Estimates for ideal, clean interfaces

Compound & Method & Remark & Result \\
\hline
P63/mmc Be(10-11) on Pnma Cr3C2(001) & ML-estimated r2SCAN+rVV10 & - & interface separation energy 4.13 J m⁻² \\
LaPb3 (100) [Pm-3m] covered by Ti3O (10-10) [P-31c] & ML-estimated r2SCAN+rVV10 & - & interface separation energy 2.51 J m⁻² \\
Cu3Sn (001) [Pmmn] covered by Cr3C (001) [Pnma] & ML-estimated r2SCAN+rVV10 & - & interface separation energy 3.61 J m⁻² \\
Fm-3m Yb(100) on Pnma IrGe(001) & ML-estimated r2SCAN+rVV10 & - & interface separation energy 3.02 J m⁻² \\
Pmc21 AlInN2(010) [wurtzite (10-10)] on C2/c BiVO4(010) & ML-estimated r2SCAN+rVV10 & - & interface separation energy 1.44 J m⁻² \\
interface between bismuth (0001) and Sn-terminated titanium tin carbide (0001) & ML-estimated r2SCAN+rVV10 & this method has passed no lab check, and failed one on pairs that react & work of interfacial separation per unit area 0.65 J m⁻² \\
iridium (111) [Fm-3m] covered by CuAu3 (100) [Pm-3m] & ML-estimated r2SCAN+rVV10 & - & interface separation energy 3.67 J m⁻² \\
gallium nitride (100) [F-43m] covered by CuAu3 (100) [Pm-3m] & ML-estimated r2SCAN+rVV10 & this method failed a lab check: work of separation & interface separation energy 3.11 J m⁻² \\
silica (10-11) [P3221] covered by magnesium stannide (110) [Fm-3m] & ML-estimated r2SCAN+rVV10 & - & interface separation energy 2.21 J m⁻² \\
barium triselenide (100) [P-421m] covered by cadmium tin arsenide (110) [I-42d] & ML-estimated r2SCAN+rVV10 & - & interface separation energy 0.57 J m⁻² \\
lanthanum copper oxysulfide (001) [P4/nmm] covered by zinc sulfide (110) [F-43m] & ML-estimated r2SCAN+rVV10 & - & interface separation energy 0.77 J m⁻² \\
lead bromide (001) [Pnma] covered by beryllium oxide (0001)A [P63mc] & ML-estimated r2SCAN+rVV10 & - & interface separation energy 0.51 J m⁻² \\
Pnnm FeAs2(101) on F-43m ZrCoBi(100) & ML-estimated r2SCAN+rVV10 & - & interface separation energy 2.75 J m⁻² \\
YPt2 (111) [Fd-3m] covered by gold (111) [Fm-3m] & ML-estimated r2SCAN+rVV10 & - & interface separation energy 3.41 J m⁻² \\
P63/mcm Zr5Si3(10-10) on P4/nmm SnO(001) & ML-estimated r2SCAN+rVV10 & this method failed a lab check: work of separation & interface separation energy 1.48 J m⁻² \\
copper(I) sulfide (101) [P43212] covered by calcium hydride bromide (001) [P4/nmm] & ML-estimated r2SCAN+rVV10 & - & interface separation energy 0.28 J m⁻² \\
strontium sulfide (100) [Fm-3m] covered by tin selenide (010) [Cmcm] & ML-estimated r2SCAN+rVV10 & - & interface separation energy 0.59 J m⁻² \\
barium titanate (100) [Amm2] covered by Mo2GaC (0001) [P63/mmc] & ML-estimated r2SCAN+rVV10 & this method failed a lab check: work of separation & interface separation energy 2.69 J m⁻² \\
calcium (100) [Fm-3m] covered by palladium (100) [Fm-3m] & ML-estimated r2SCAN+rVV10 & - & interface separation energy 3.35 J m⁻² \\
strontium pyrotantalate (010) [Cmcm] covered by diiridium phosphide (110) [Fm-3m] & ML-estimated r2SCAN+rVV10 & this method failed a lab check: work of separation & interface separation energy 1.08 J m⁻² \\
Pnma TiSi(210) on Fm-3m Ag(111) & ML-estimated r2SCAN+rVV10 & - & interface separation energy 2.01 J m⁻² \\
K2HgO2 (001) [I4/mmm] covered by aluminum arsenide (110) [F-43m] & ML-estimated r2SCAN+rVV10 & - & interface separation energy 0.31 J m⁻² \\
manganese antimonide (10-10) [P63/mmc] covered by titanium nitride (100) [Fm-3m] & ML-estimated r2SCAN+rVV10 & - & interface separation energy 0.8 J m⁻² \\
scandium tantalate (110) [P2/c] covered by calcium pyrotantalate (110) [Fd-3m] & ML-estimated r2SCAN+rVV10 & - & interface separation energy 1.37 J m⁻² \\
YCuS2 (001) [Pnma] covered by cobalt (0001) [P63/mmc] & ML-estimated r2SCAN+rVV10 & this method failed a lab check: work of separation & interface separation energy 1.51 J m⁻² \\
scandium oxide (110) [Ia-3] covered by Co2FeAl (110) [Fm-3m] & ML-estimated r2SCAN+rVV10 & this method failed a lab check: work of separation & interface separation energy 1.09 J m⁻² \\
titanium disilicide (001) [Fddd] covered by dinickel boride (101) [I4/mcm] & ML-estimated r2SCAN+rVV10 & - & interface separation energy 4.03 J m⁻² \\
PtCoO2 (0001) [R-3m] covered by tungsten (100) [Im-3m] & ML-estimated r2SCAN+rVV10 & - & interface separation energy 7.07 J m⁻² \\
lead sulfide (100) [Fm-3m] covered by SrGa4 (112) [I4/mmm] & ML-estimated r2SCAN+rVV10 & this method failed a lab check: work of separation & interface separation energy 0.78 J m⁻² \\
yttrium phosphate (100) [I41/amd] covered by rhodium (110) [Fm-3m] & ML-estimated r2SCAN+rVV10 & this method failed a lab check: work of separation & interface separation energy 0.94 J m⁻² \\
P63/mmc WS2(0001) on P-3m1 HfS2(0001) & ML-estimated r2SCAN+rVV10 & - & interface separation energy 0.28 J m⁻² \\
chromium germanium telluride (0001) [R-3] covered by lanthanum oxide (0001) [P-3m1] & ML-estimated r2SCAN+rVV10 & - & interface separation energy 0.46 J m⁻² \\